Estimates from a network trained on simulations for possibly hypothetical materials

At the ML-r²SCAN+rVV10 level, amorphous gallium-titanium-carbon-hydrogen (81 at.% Ga, 8 at.% Ti, 6 at.% C and 5 at.% H, 2.339 g/cc) (remark: a learned potential made the glass) shows an E-modulus of 99 GPa. According to ML-r²SCAN+rVV10, amorphous Si64Ta20Ti16 oxide (remark: a learned potential made the glass) has an E-modulus of 67 GPa. At the ML-r²SCAN+rVV10 level, amorphous Ge44Si29Mo27 oxide (remark: a learned potential made the glass) shows an E-modulus of 45.1 GPa. At the ML-r²SCAN+rVV10 level, amorphous Zr54K25Ca21 oxide (remark: a learned potential made the glass) shows an E-modulus of 79 GPa. At the ML-r²SCAN+rVV10 level, amorphous Y/Sn-doped In₂O₃ (7 cation % Y and 3 cation % Sn) (remark: a learned potential made the glass) shows an E-modulus of 110 GPa. According to ML-r²SCAN+rVV10, amorphous Si73Fe14Al13 oxynitride with 22% N (remark: a learned potential made the glass) has an E-modulus of 106 GPa. According to ML-r2SCAN, amorphous Fe51Ni32B17 (remark: a learned potential made the glass; the modulus is about 15% above a fully relaxed glass's) has an E-modulus of 152 GPa. At the ML-r²SCAN+rVV10 level, a-IGO (Ga:In = 60:40) (remark: a learned potential made the glass) shows an E-modulus of 114 GPa. At the ML-r²SCAN+rVV10 level, amorphous germanium-antimony-selenium-sulfur (21 at.% Ge, 17 at.% Sb, 19 at.% Se and 43 at.% S) (remark: a learned potential made the glass) shows an E-modulus of 18.0 GPa. At the ML-r²SCAN+rVV10 level, a-Hf-Si-Lu-Al-O (cation ratio Hf:Si:Lu:Al = 55:19:17:9) (remark: a learned potential made the glass) shows an E-modulus of 125 GPa. At the ML-r²SCAN+rVV10 level, amorphous In57Ni24Sn19 oxide (remark: a learned potential made the glass) shows an E-modulus of 111 GPa. At the ML-r²SCAN+rVV10 level, amorphous Hf54La28Si18 oxide (remark: a learned potential made the glass) shows an E-modulus of 107 GPa. At the ML-r2SCAN level, amorphous cobalt-iron-tantalum alloy (55 at.% Co, 31 at.% Fe and 14 at.% Ta) (remark: a learned potential made the glass; the modulus is about 15% above a fully relaxed glass's) shows an E-modulus of 164 GPa. According to ML-r2SCAN, amorphous cobalt-zirconium-boron alloy (37 at.% Co, 24 at.% Zr and 39 at.% B) (remark: a learned potential made the glass; the modulus is about 15% above a fully relaxed glass's) has an E-modulus of 192 GPa. At the ML-r²SCAN+rVV10 level, amorphous Ta17Sb8Se75 (remark: a learned potential made the glass) shows an E-modulus of 22.6 GPa. At the ML-r²SCAN+rVV10 level, amorphous Si55Al32La10B3 oxynitride with 45% N (remark: a learned potential made the glass) shows an E-modulus of 146 GPa. At the ML-r²SCAN+rVV10 level, a-B₀.₃₂₉N₀.₆₇₁:H (15 at.% H, 2.007 g/cc) (remark: a learned potential made the glass) shows an E-modulus of 126 GPa. At the ML-r²SCAN+rVV10 level, amorphous Sr/Zr-doped SiO₂ (5 cation % Sr and 3 cation % Zr) (remark: a learned potential made the glass) shows an E-modulus of 65 GPa. At the ML-r2SCAN level, amorphous cobalt-iron-boron (38 at.% Co, 19 at.% Fe and 43 at.% B) (remark: a learned potential made the glass; the modulus is about 15% above a fully relaxed glass's) shows an E-modulus of 227 GPa. According to ML-r²SCAN+rVV10, a-B-Al-La-Zr-O (cation ratio B:Al:La:Zr = 36:33:20:11) (remark: a learned potential made the glass) has an E-modulus of 87 GPa. According to ML-r²SCAN+rVV10, amorphous indium-germanium-selenium (24 at.% In, 21 at.% Ge and 55 at.% Se) (remark: a learned potential made the glass) has an E-modulus of 31.5 GPa. At the ML-r²SCAN+rVV10 level, a-Ti-Hf-Al-Zr-O (cation ratio Ti:Hf:Al:Zr = 45:25:18:12) (remark: a learned potential made the glass) shows an E-modulus of 137 GPa. At the ML-r²SCAN+rVV10 level, a-Nb₃S₇ (remark: a learned potential made the glass) shows an E-modulus of 36.9 GPa. According to ML-r²SCAN+rVV10, amorphous Al-doped SnO₂ (16 cation % Al) (remark: a learned potential made the glass) has an E-modulus of 135 GPa. At the ML-r2SCAN level, amorphous Nb73B21Co6 (remark: a learned potential made the glass; the modulus is about 15% above a fully relaxed glass's) shows an E-modulus of 153 GPa. At the ML-r²SCAN+rVV10 level, a-In-Mg-Zn-O (cation ratio In:Mg:Zn = 53:42:5) (remark: a learned potential made the glass) shows an E-modulus of 115 GPa. At the ML-r²SCAN+rVV10 level, amorphous germanium-arsenic-antimony-selenium (11 at.% Ge, 12 at.% As, 48 at.% Sb and 29 at.% Se) (remark: a learned potential made the glass) shows an E-modulus of 28.3 GPa. At the ML-r²SCAN+rVV10 level, a-La₄₆.₆O₂₀.₃N₃₃.₁ (remark: a learned potential made the glass) shows an E-modulus of 61 GPa. At the ML-r²SCAN+rVV10 level, amorphous silicon-carbon-nitrogen-oxygen (67 at.% Si, 17 at.% C, 13 at.% N and 3 at.% O, 2.235 g/cc) (remark: a learned potential made the glass) shows an E-modulus of 122 GPa. According to ML-r²SCAN+rVV10, a-Si₁₇.₆Sc₁₀.₅Zr₉.₄O₄₈.₁N₁₄.₄ (remark: a learned potential made the glass) has an E-modulus of 120 GPa. At the ML-r²SCAN+rVV10 level, a-(Si₀.₅₆Hf₀.₄₄)O₂ (remark: a learned potential made the glass) shows an E-modulus of 84 GPa. According to ML-r²SCAN+rVV10, a-Pb-Hf-Si-O (cation ratio Pb:Hf:Si = 59:37:4) (remark: a learned potential made the glass) has an E-modulus of 50.9 GPa.